TiN(001) on LaInO3(100) (orthorhombic perovskite structure) by ML-r2SCAN+rVV10 (remark: this method failed a lab check) -> interfacial cleavage energy 1.86 J/m²
C-terminated ζ-Fe2N-type W2C (110)–Sc (0001) interface by ML-r2SCAN+rVV10 (remark: this method failed a lab check) -> interfacial cleavage energy 4.29 J/m²